{"formula": "CsGaSb2", "sg": "C2/c", "case": "interstitial Sb", "xc": "ML-HSE06", "remark": "further charges may be stable", "trap level Et − Ev (0/-) [eV]": 0.57}
{"formula": "Ba₂CaAl₂P₄", "sg": "C2/m", "case": "Ti substituting for Al (TiAl)", "xc": "ML-HSE06", "remark": "further charges may be stable", "trap level Et − Ev (0/-) [eV]": 1.10}
{"formula": "gallium phosphide (GaP)", "sg": "F4̄3m", "case": "Te substituting for P (TeP)", "xc": "ML-HSE06", "remark": "further charges may be stable", "trap level Et − Ev (0/-) [eV]": 2.35}
{"formula": "ordered Mg₀.₅Zn₀.₅Se", "sg": "Pmc2₁", "case": "Ni substituting for Zn (NiZn)", "xc": "ML-HSE06", "remark": "further charges may be stable", "trap level Et − Ev (0/-) [eV]": 2.21}
{"formula": "AuGa₃S₂Se₂", "sg": "P4̄m2", "case": "Au-on-Ga antisite (AuGa)", "xc": "ML-HSE06", "remark": "further charges may be stable", "trap level Et − Ev (0/-) [eV]": 0.27}
{"formula": "Zr₄As₂O₁₃", "sg": "C2", "case": "Cl substituting for O (ClO)", "xc": "ML-DD-RSH-CAM", "remark": "further charges may be stable", "trap level Et − Ev (0/-) [eV]": 4.51}
{"formula": "BiSnSbO6", "sg": "P-31c", "case": "P on O's site", "xc": "ML-HSE06", "remark": "further charges may be stable", "trap level Et − Ev (0/-) [eV]": 1.93}
{"formula": "Cs₄GaAlSb₄", "sg": "Pnma", "case": "Sn substituting for Sb (SnSb)", "xc": "ML-HSE06", "remark": "further charges may be stable", "trap level Et − Ev (0/-) [eV]": 0.71}
{"formula": "Ca₂SiSe₄", "sg": "Pnma", "case": "Li substituting for Ca (LiCa)", "xc": "ML-r2SCAN+rVV10 with HSE06 band edges", "remark": "further charges may be stable", "trap level Et − Ev (0/-) [eV]": 0.87}
{"formula": "HfO₃", "sg": "Cmcm", "case": "Ru substituting for O (RuO)", "xc": "ML-r2SCAN+rVV10 with HSE06 band edges", "remark": "further charges may be stable", "trap level Et − Ev (0/-) [eV]": 2.93}
{"formula": "SrGeAs₂", "sg": "I4̄2d", "case": "Ge-on-As antisite (GeAs)", "xc": "ML-r2SCAN+rVV10 with HSE06 band edges", "remark": "further charges may be stable", "trap level Et − Ev (0/-) [eV]": 0.16}
{"formula": "BiGaSe₃", "sg": "Ama2", "case": "missing Bi atom (VBi)", "xc": "ML-DD-RSH-CAM", "remark": "further charges may be stable", "trap level Et − Ev (0/-) [eV]": 0.62}
{"formula": "Zn₃TeS₂", "sg": "Cc", "case": "missing S atom (VS)", "xc": "ML-HSE06", "remark": "further charges may be stable", "trap level Et − Ev (0/-) [eV]": 2.11}
{"formula": "silicon nitride (Si₃N₄)", "sg": "Fd3̄m", "case": "Nb substituting for Si (NbSi)", "xc": "ML-r2SCAN with HSE06 band edges", "remark": "further charges may be stable", "trap level Et − Ev (0/-) [eV]": 4.30}
{"formula": "mercury tungstate (HgWO₄)", "sg": "P2/c", "case": "N substituting for O (NO)", "xc": "ML-r2SCAN with HSE06 band edges", "remark": "further charges may be stable", "trap level Et − Ev (0/-) [eV]": 1.49}
{"formula": "Dy₃In₅O₁₂", "sg": "C2/m", "case": "O-on-In antisite (OIn)", "xc": "ML-r2SCAN with HSE06 band edges", "remark": "further charges may be stable; 4f levels left out", "trap level Et − Ev (0/-) [eV]": 1.95}